Estimated by a model fitted to DFT

{"formula": "Hf₃Te₂ (001)/Y₂C₃ (100) interface", "xc": "estimated r2SCAN+rVV10", "work of separation W_sep [J/m2]": 1.11}
{"formula": "Pm-3m ScAl3(111) on Fm-3m Ca(110)", "xc": "estimated r2SCAN+rVV10", "work of separation W_sep [J/m2]": 1.41}
{"formula": "ScSi (010)/BaTe (100) interface", "xc": "estimated r2SCAN+rVV10", "remark": "this method failed a lab check: work of separation", "work of separation W_sep [J/m2]": 0.64}
{"formula": "YPt₂ (110)/LaCuO₃ (112̄0) interface", "xc": "estimated r2SCAN+rVV10", "work of separation W_sep [J/m2]": 3.81}